README: all listed values are machine-learned estimates of what the stated method would give and should not be cited as calculations or measurements. Some random noise has been added.

The predicted relaxed work of separation for the interface between Bi(0001) and zircon-type ZrSiO4(101) containing Mg at a coverage of 1.62 ML (remark: not checked against measurements), using surrogate r2SCAN, is about 1.16 J/m².
Surrogate HSE06 neutral binding energy (referenced to the two isolated neutral defects, positive if pairing is favoured) for an extra Co atom between lattice sites as a nearest neighbour of Sb occupying one Si site in Si (Fd-3m): about 0.39 eV.
If you need the bulk-to-interface segregation energy for an interface between amorphous La0.9Ga0.1O1.5 and SiGe(001) containing the P_Si substitutional defect (remark: an idealized interface; a learned potential made the glass), surrogate r2SCAN gives about -0.1 eV.
With the surrogate r2SCAN functional, the work of adhesion (energy per area to part the interface into relaxed surfaces, leaving the impurity where the energy is lower) for the interface between Pd(111) and BeO(10-10) (wurtzite structure) containing 8.5e14 atoms/cm² of Al (remark: not checked against measurements) works out to 0.64 J/m².
The stepwise interstitial binding energy for the defect in Si (Fd-3m) made by adding one Co atom in an interstitial position to a single P4V defect (remark: all defects neutral), according to surrogate HSE06, is about 3.2 eV.
The table lists the surrogate HSE06 association energy (energy released on pairing, with all species neutral) for the 1NN complex of the As-on-Y substitution with P at a site normally held by O in bixbyite Y2O3 as 4.43 eV.
Within the surrogate r2SCAN+rVV10 approximation, the work of separation for the Cu(111)/Hf-ended HfB2(0001) (aluminium diboride structure) junction incorporating B at 7.8 atoms per nm² (remark: this method has passed no lab check, and failed one on pairs that react) takes the value 3.75 J/m².
At the surrogate HSE06 level, the pair dissociation energy (energy needed to split the neutral pair into isolated neutral defects) for one S atom in an interstitial position directly beside one Br atom in place of a host Ge atom in Ge (Fd-3m) is 2.1 eV.
Surrogate HSE06 | Ge (Fd-3m) containing an interstitial Ru atom attached to a single SbV defect | interstitial binding energy (relative to the existing neutral cluster and a distant neutral interstitial, positive if bound) | about 3.4 eV
Method: surrogate r2SCAN; property: relaxed work of separation; structure: Mo2C(111) (ζ-Fe2N structure) coated with Ag(001), with H at an areal density of 11.2 nm^-2 at the boundary (remark: not checked against measurements); value: 1.3 J/m2.
The predicted binding energy (neutral pair relative to its separate neutral parts, positive if bound) for one H atom in place of a host C atom in the first coordination shell of the Mo-on-Si substitution in 3C-SiC, using surrogate HSE06, is 1.9 eV.
Based on surrogate r2SCAN, the relaxed separation energy per unit area for Sb(0001)/AlN(11-20) (wurtzite structure) with 1.29 ML of F between film and substrate (remark: not checked against measurements) is estimated at 0.4 J/m2.
Checked the surrogate HSE06 association energy (energy released on pairing, with all species neutral) for Si at a site normally held by Al directly beside vanadium on the Al sublattice in α-Al2O3 and got 1.2 eV.
Surrogate HSE06 | Ca at a site normally held by Zn and the F_O substitutional defect on neighbouring sites in ZnO (P63mc) | complex binding energy (sum of the two neutral formation energies minus that of the neutral pair) | 0.6 eV
Turning to substitutional Ba on the Ge site next to Zr substituting for Si in SiGe, ordered as zinc blende (the real alloy is random), the surrogate HSE06 neutral-state binding energy amounts to 2.4 eV.
Note on the first-neighbour pair formed by N on the O sublattice and La on the Zn sublattice in ZnO (P63mc): binding energy (drop in energy from two distant neutral defects to one neutral pair) with surrogate HSE06 is 1.7 eV.
With surrogate r2SCAN+rVV10, the relaxed adhesion energy (work per area to split the interface, minimized over which surface keeps the impurity) for the Bi(0001)-on-MgO(001) (rock salt structure) interface carrying a sheet density of 2.8e14 O atoms per cm² (remark: this method failed a lab check: a work of adhesion's change between two substrates) is 0.5 J/m2.
